Machine-learning estimates for known or invented materials:

Calculations on MgSiAs2 [I-42d, #122] with ML-r2SCAN yield a high-frequency relative permittivity of 8.8.
With ML-r2SCAN, we obtain for Al4Si33C36 [P3m1, #156] an ion-clamped dielectric constant (r²SCAN) of 6.60.
Calculations on a V(Si)× center in Ca2ScZn4Si4 [Immm, #71] (Si-rich conditions) with ML-r2SCAN yield a formation energy E_f of 1.15 eV.
With ML-r2SCAN with hybrid band edges, we obtain for a film of amorphous La0.8Sm0.2O1.5 on 4H-SiC (remark: a learned potential made the glass; this method failed a lab check; 4f levels left out) a conduction band step from 4H-SiC to La0.8Sm0.2O1.5 of -0.03 eV.
Calculations on Zr4InC3 [P63/mmc, #194] with ML-r2SCAN yield a predicted band gap of 0.00 eV.
Calculations on a (001)-oriented surface of TiCuSi [I4/mmm, #139] with ML-r2SCAN+rVV10 yield a WF of 4.46 eV.
Calculations on V (110) in contact with AlN (10−10) with ML-r2SCAN+rVV10 with HSE06 band edges yield a φBn of 2.60 eV.
Calculations on NiTi on amorphous ZrO2 with ML-r2SCAN (remark: a learned potential made the glass; this method failed a lab check) yield a Φm,eff of 3.84 eV.
Calculations on Be2Si2SbP3 [C2, #5] with ML-DD-RSH-CAM with spin-orbit coupling yield a predicted band gap of 1.32 eV.
With ML-HSE06 + spin-orbit coupling, we obtain for the AlxGa1−xP (x = 0.5)/AlAs1−xPx (x = 0.875) heterojunction, strained to AlAs0.9375P0.0625 (001) (remark: this method failed a lab check) a valence band step from AlAs0.125P0.875 to Al0.5Ga0.5P of 0.25 eV.
Calculations on a LaPb3 contact to BeTe (110) with ML-r2SCAN with HSE06 band edges (remark: this method failed a lab check) yield a φBn of 1.64 eV.
With ML-r2SCAN+rVV10, we obtain for Ba2InAlTe5 [C2] (remark: without LO-TO splitting) a highest phonon wavenumber at q = 0 (without LO–TO splitting) of 342 cm-1.